Machine-learning estimates, not calculations

SiC in P63mc, vacancy-assisted Au on Si sites (with V_Si) in charge state -1, 4H
functional: surrogate r2SCAN
migration barrier: 3.98 eV